Values estimated by a neural network:

MnV9 (P3121); ML-r²SCAN; lowest plasmon: 10.3 eV
Y3Ag2Cu3 (Immm); ML-r²SCAN; resistivity times mean free path along best axis: 11.5 ×10⁻¹⁶ Ω m²
Li2Pm3Mg2Sn4 (Immm); ML-r²SCAN; cohesive energy: 3.59 eV/atom
Sc4InAsNi2 (Imm2); ML-r²SCAN; absorption of a small sphere in water (700 to 1350 nm): 6.46 μm²/μm³
ScPd2Au (P4/mmm); ML-r²SCAN; rms Fermi velocity: 5.61 ×10⁵ m/s
PrBi2O4Br (P4/mmm), at 300 K; ML-r²SCAN; lattice thermal conductivity: 5.9 W/(m K)
Pt3ZnO (C2/m); ML-r²SCAN; states at Fermi level: 0.379 per eV per atom
Sr2Cu4BiAs3 (P-4m2); ML-r²SCAN; elastic constant (C13): 55 GPa
RbCoRuCl6 (C2); ML-r2SCAN+rVV10; distance to the next conduction band of its spin: 0.52 eV
Ba7Pt(AlO3)6 (R-3); ML-r2SCAN + SOC; conduction spin splitting coefficient α: 0.0000 eV Å
Zn2Sn2AsP3 (C2), Mg on Zn's site, in the growth that favours it most; ML-r2SCAN with HSE06 band edges (remark: further charges may be stable); formation energy with Fermi level at valence band top (charge +1): 0.78 eV
Ga2Te7Mo3 (P-6m2); ML-r²SCAN; magnetisation: 0.008 T
Tc5RuSb (P-1); ML-r²SCAN; states at Fermi level: 0.73 per eV per atom
ScPd4Pt (Cmmm); ML-r²SCAN; resistivity times mean free path along best axis: 10.1 ×10⁻¹⁶ Ω m²
Ti2Pt2GaBi (I-42d); ML-r²SCAN; electron polaron mass: 0.86 m_e
CaSb2WO6 (P1); ML-r2SCAN+U; predicted least direct gap slope with log volume: 1.60 eV